# Estimates from a network trained on simulations for materials that may not exist (not first-principles results)

orthorhombic Cu₃Ga₈O₃N₈HF (Cmc2₁) | ML-HSE06+D3 | estimated band gap Eg: 1.49 eV
Ga2SnTe4 (Pmmm) | ML-r2SCAN+rVV10 | shear elastic modulus: 15.5 GPa
cubic Sr₄P₂Se (Fd3̄m) | ML-r2SCAN+rVV10 | estimated band gap Eg: 1.53 eV
Hf5Si3 on InGaAs2(001) | ML-r2SCAN with HSE06 band edges (remark: this method failed a lab check) | electron injection barrier: -0.05 eV